WN on InGaAs2(001) by ML-DFT (r2SCAN) -> interface energy per unit area -0.8 J m⁻²
PtSi on InGaP2(001) by ML-DFT (r2SCAN) -> interface energy per unit area 0.7 J m⁻²
ZrRh3 on ZnSe(110) by ML-DFT (r2SCAN) -> interface energy per unit area 0.5 J m⁻²
C49-TiSi2 contact on InAlP2(001) by ML-DFT (r2SCAN) -> interface energy per unit area 0.5 J m⁻²
HfRh contact on AlSb(001) by ML-DFT (r2SCAN) -> interface energy per unit area 0.3 J m⁻²
CuAl2 contact on InGaP2(110) by ML-DFT (r2SCAN) -> interface energy per unit area 0.7 J m⁻²
LaTe contact on ZnS(001) by ML-DFT (r2SCAN) -> interface energy per unit area -0.7 J m⁻²
YNi on AlAs(001) by ML-DFT (r2SCAN) -> interface energy per unit area -0.8 J m⁻²
ZrMo2 contact on O-terminated diamond(001) by ML-DFT (r2SCAN) -> interface energy per unit area -4.3 J m⁻²
TaPt3 contact on CdS(000-1) by ML-DFT (r2SCAN) -> interface energy per unit area 1.2 J m⁻²
Zn contact on AlGaN2(10-10) by ML-DFT (r2SCAN) -> interface energy per unit area 1.4 J m⁻²
Ca2In contact on ZnO(000-1) by ML-DFT (r2SCAN) -> interface energy per unit area -3.4 J m⁻²
MoNi3 contact on diamond(001) by ML-DFT (r2SCAN) -> interface energy per unit area 3.7 J m⁻²
Ni contact on AlGaSb2(001) by ML-DFT (r2SCAN) -> interface energy per unit area 0.4 J m⁻²
Ho contact on InAlP2(110) by ML-DFT (r2SCAN) -> interface energy per unit area -3.1 J m⁻²
WN contact on AlN(0001) by ML-DFT (r2SCAN) -> interface energy per unit area -0.1 J m⁻²
ScAs contact on AlGaAs2(110) by ML-DFT (r2SCAN) -> interface energy per unit area 0.9 J m⁻²
MgCu2 on InAlP2(001) by ML-DFT (r2SCAN) -> interface energy per unit area 0.3 J m⁻²
VSb2 on Ge(111) by ML-DFT (r2SCAN) -> interface energy per unit area 0.8 J m⁻²
TiN contact on ZnSe(001) by ML-DFT (r2SCAN) -> interface energy per unit area 1.3 J m⁻²
ScZn contact on CdZnTe2(110) by ML-DFT (r2SCAN) -> interface energy per unit area -0.1 J m⁻²
Ti2N contact on GaAs(001) by ML-DFT (r2SCAN) -> interface energy per unit area 0.9 J m⁻²
ZrIr2 on β-Ga2O3(100) by ML-DFT (r2SCAN) -> interface energy per unit area -0.5 J m⁻²
Mo2N contact on Si(001), with interfacial F by ML-DFT (r2SCAN) -> interface energy per unit area 0.2 J m⁻²